Calculated results with some random noise added

[approximate HSE06] monoclinic hafnium oxide, Ca-Sr pair (Ca_Hf–Sr_Hf) (remark: the host may rearrange around Ca_Hf–Sr_Hf(-2)): (−2/−4) defect level above the top of the valence band = 2.62 eV